Properties predicted by machine learning for materials that may not exist.

ML-r²SCAN run on CrAl2O4 [#62], neutral vacancy on the oxygen sublattice (VO), O-rich finished: E_f = 6.24 eV
ML-HSE06 + spin-orbit coupling run on junction between AlAs and In0.625Al0.375As0.8125Sb0.1875 grown on InP(001) (remark: this method failed a lab check) finished: conduction band offset Ec(In0.625Al0.375As0.8125Sb0.1875) − Ec(AlAs) = -0.24 eV
ML-r²SCAN+rVV10 run on film of orthorhombic CaCl2 (100) on SiC (100) [F-43m], fit 4 (remark: this method failed a lab check) finished: work of separation (WoS) = 1.46 J/m^2
ML-r²SCAN+rVV10 run on C2H5Cd2N5O8W2 [#2] finished: ΔHf = -1.05 eV atom⁻¹
ML-r²SCAN with HSE06 band edges run on 6H-SiC (0001)–YPt2 interface (remark: this method failed a lab check) finished: n-type SBH = 1.42 eV
ML-r²SCAN run on N-terminated diamond (100)–CaPb3 interface finished: interface energy per unit area = 2.83 J/m^2
ML-r²SCAN run on HfV5S8 [#7] finished: estimated E_gap = 0.13 eV
ML-r²SCAN run on Ba2Cr2Al2Si [#12], (20-3) facet finished: work function Φ = 2.81 eV